Estimates from a network trained on simulations for possibly hypothetical materials (not simulated directly).

1. MgTcGe2Bi2PbO11 (P21): ML-DFT (r2SCAN) electronic permittivity 4.87
2. AsSnBSe4 (P21): ML-r2SCAN and r2SCAN+rVV10 electronic permittivity 8.9
3. cubic La5Ho3V2Bi4O23 (I-43m): ML-DFT (r2SCAN) electronic permittivity 4.60
4. Zr8W16O63Se (R3): ML-DFT (r2SCAN) electronic permittivity by r2SCAN 3.41
5. orthorhombic InSnF3 (Cmc21): ML-r2SCAN+rVV10 and HSE06 electronic permittivity 4.06
6. Pm4Zn12In2O21 (P63/mmc): ML-PBEsol+U electronic permittivity 4.56
7. rhombohedral YSb3S6 (R-3m): ML-r2SCAN and r2SCAN+rVV10 electronic permittivity 9.8
8. orthorhombic BaB4S7 (Pmn21): ML-DFT (r2SCAN) electronic permittivity 5.85
9. rhombohedral LiTaF6 (R-3): ML-hybrid DFT (HSE06) electronic permittivity 2.06
10. monoclinic Sr2GaSiP (P21/m): ML-r2SCAN and r2SCAN+rVV10 electronic permittivity 12.4
11. BaZnP4O12 (C2/c): ML-hybrid DFT (HSE06) electronic permittivity 2.54
12. rhombohedral Sr3TeO6 (R-3): ML-r2SCANh electronic permittivity 3.11
13. monoclinic SrGa2S2Se2 (C2): ML-r2SCAN and r2SCAN+rVV10 electronic permittivity 5.35
14. rhombohedral Sr2LaTaO6 (R-3): ML-hybrid DFT (HSE06) electronic permittivity 3.83
15. Gd3FeBS7 (P63): ML-hybrid DFT (HSE06) electronic permittivity 6.59
16. triclinic RbCoF4 (P-1): ML-hybrid DFT (HSE06) electronic permittivity 2.33
17. rhombohedral Tl2HgBe2F8 (R-3m): ML-DFT (r2SCAN) electronic permittivity by r2SCAN 2.85
18. orthorhombic ZnAl2TiN4 (Pmn21): ML-DFT (r2SCAN) electronic permittivity 5.59
19. monoclinic FrSb2F7 (C2/c): ML-hybrid DFT (HSE06) electronic permittivity 2.50
20. tetragonal La2SeSCl2 (P4mm): ML-hybrid DFT (HSE06) electronic permittivity 5.51
21. monoclinic Sc2Si2O7 (C2/m): ML-hybrid DFT (HSE06) electronic permittivity 3.14
22. rhombohedral Cu7GaCr6O14 (R-3): ML-hybrid DFT (HSE06) electronic permittivity 5.53
23. monoclinic KYbSiS4 (P21): ML-DFT (r2SCAN) electronic permittivity 4.84
24. PaCoPb (F-43m): ML-DFT (r2SCAN) electronic permittivity by r2SCAN 28.0
25. tetragonal EuIn2O4F (P4/mmm): ML-hybrid DFT (HSE06) electronic permittivity 3.77
26. monoclinic K6Hg7BrCl19 (C2/c): ML-DFT (r2SCAN) electronic permittivity by r2SCAN 3.13
27. monoclinic Ca2Cd2SSe3 (C2): ML-HSEsol electronic permittivity 4.48
28. orthorhombic Sr3TaN3 (Cmcm): ML-DFT (r2SCAN) electronic permittivity 7.19
29. monoclinic V3Cr9O16 (Cc): ML-DFT (r2SCAN) electronic permittivity 7.05
30. monoclinic Sr3Sn2S7 (P21/c): ML-r2SCAN and r2SCAN+rVV10 electronic permittivity 4.93
31. trigonal BaInVF6 (P3m1): ML-r2SCAN+U+rVV10 and HSE06 electronic permittivity 2.80
32. orthorhombic VAsO5 (Ama2): ML-DFT (r2SCAN) electronic permittivity by r2SCAN 3.76